Estimates for ideal, clean interfaces

cubic LuRh2(100)/rhombohedral LaAlO3(01-12) | surrogate r2SCAN+rVV10 (remark: this method failed a lab check: work of separation) | work of separation (WoS) 2.9 J m⁻²
fcc Cu(110)/orthorhombic TlF3(101) | surrogate r2SCAN+rVV10 (remark: this method failed a lab check: work of separation) | work of separation (WoS) 3.2 J m⁻²
tetragonal TiAlN2(110) [rock salt (100)]/bct In(110) | surrogate r2SCAN+rVV10 | work of separation (WoS) 0.8 J m⁻²
cubic ZrMo2(110)/tetragonal TiAl(110) | surrogate r2SCAN+rVV10 | work of separation (WoS) 3.6 J m⁻²
film of Re(0001) on Ti2N(101) (anti-rutile structure) | surrogate r2SCAN+rVV10 (remark: this method has passed no lab check, and failed one on pairs that react) | interfacial cleavage energy 3.9 J m⁻²
face-centered cubic Au(111)/orthorhombic BaAg2(011) | surrogate r2SCAN+rVV10 | work of separation (WoS) 1.8 J m⁻²
orthorhombic Pt2Ge3(100)/hexagonal Tc(0001) | surrogate r2SCAN+rVV10 | work of separation (WoS) 3.3 J m⁻²
face-centered cubic Pt(111)/hexagonal SrAgP(0001) | surrogate r2SCAN+rVV10 (remark: this method failed a lab check: work of separation) | work of separation (WoS) 2.9 J m⁻²
P6222 TaGe2(0001) on F-43m CuI(111)A | surrogate r2SCAN+rVV10 (remark: this method failed a lab check: work of separation) | work of separation (WoS) 1 J m⁻²
cementite-type Cr3C(001)/tetragonal CoSn2(100) | surrogate r2SCAN+rVV10 | work of separation (WoS) 3.7 J m⁻²
film of Y(0001) on Ti2N(101) (anti-rutile structure) | surrogate r2SCAN+rVV10 (remark: this method has passed no lab check, and failed one on pairs that react) | interfacial cleavage energy 2.6 J m⁻²
film of Rh(001) on HfN(110) (rock salt structure) | surrogate r2SCAN+rVV10 (remark: this method has passed no lab check, and failed one on pairs that react) | interfacial cleavage energy 5 J m⁻²
B1 HoN(100)/hexagonal WSe2(0001) | surrogate r2SCAN+rVV10 | work of separation (WoS) 0.5 J m⁻²
tetragonal HfSiS(001)/rhombohedral CdCN2(01-12) | surrogate r2SCAN+rVV10 (remark: this method failed a lab check: work of separation) | work of separation (WoS) 0.7 J m⁻²
tetragonal Nb4N5(001)/tetragonal ZrSiS(001) | surrogate r2SCAN+rVV10 | work of separation (WoS) 1.2 J m⁻²
hexagonal Nb4AlC3(0001)/orthorhombic BiNbO4(010) | surrogate r2SCAN+rVV10 (remark: this method failed a lab check: work of separation) | work of separation (WoS) 1.7 J m⁻²
cubic LaAlO3(110)/monoclinic ScNbO4(110) | surrogate r2SCAN+rVV10 | work of separation (WoS) 2 J m⁻²
rhombohedral MoS2(0001)/rhombohedral MgPSe3(0001) | surrogate r2SCAN+rVV10 | work of separation (WoS) 0.3 J m⁻²
body-centered cubic Na(110)/tetragonal TaAs(001) | surrogate r2SCAN+rVV10 | work of separation (WoS) 1.2 J m⁻²
CaF2-type NiSi2(110)/cubic AlP(110) | surrogate r2SCAN+rVV10 (remark: this method failed a lab check: work of separation) | work of separation (WoS) 1.6 J m⁻²
I4/mmm MoSi2(001) on C2/c GdNbO4(110) | surrogate r2SCAN+rVV10 (remark: this method failed a lab check: work of separation) | work of separation (WoS) 1 J m⁻²
R-3m Ti8C5(01-15) on P63/mmc Re(10-10) | surrogate r2SCAN+rVV10 | work of separation (WoS) 4 J m⁻²
Fm-3m Ca(100) on P42/mnm TaO2(110) | surrogate r2SCAN+rVV10 | work of separation (WoS) 1.9 J m⁻²
tetragonal TiAlN2(001) [rock salt (100)]/monoclinic Al2O3(100) | surrogate r2SCAN+rVV10 (remark: this method failed a lab check: work of separation) | work of separation (WoS) 2.9 J m⁻²
body-centered cubic W(100)/hexagonal TiB2(10-11) | surrogate r2SCAN+rVV10 | work of separation (WoS) 4.9 J m⁻²
Pm-3m YbPd(110) on R3m InSe(0001) | surrogate r2SCAN+rVV10 (remark: this method failed a lab check: work of separation) | work of separation (WoS) 1.1 J m⁻²
film of Mg(0001) on MoB(112) (α-MoB structure) | surrogate r2SCAN+rVV10 (remark: this method has passed no lab check, and failed one on pairs that react) | interfacial cleavage energy 2.4 J m⁻²
3C-Ag(111)/rhombohedral InF3(10-14) | surrogate r2SCAN+rVV10 (remark: this method failed a lab check: work of separation) | work of separation (WoS) 0.8 J m⁻²
Ag(001) on SrF2(110) (fluorite structure) | surrogate r2SCAN+rVV10 (remark: this method failed a lab check: a work of adhesion's change between two substrates) | interfacial cleavage energy 0.5 J m⁻²
3C-Ag(100)/monoclinic CuAl(11-2) | surrogate r2SCAN+rVV10 | work of separation (WoS) 2.1 J m⁻²
monoclinic ScNbO4(110)/rhombohedral AlF3(01-12) | surrogate r2SCAN+rVV10 | work of separation (WoS) 1.1 J m⁻²
trigonal Ni2In3(0001)/rhombohedral NaLuS2(0001) | surrogate r2SCAN+rVV10 (remark: this method failed a lab check: work of separation) | work of separation (WoS) 0.6 J m⁻²